Task: estimate the ML-r²SCAN result for Hf3In4 (P6/mmm, no. 191).
Answer: bulk modulus 95 GPa

Q: What does ML-r2SCAN+rVV10 give for Se14H26PtO6 (P-1)?
A: The bulk modulus is 15 GPa.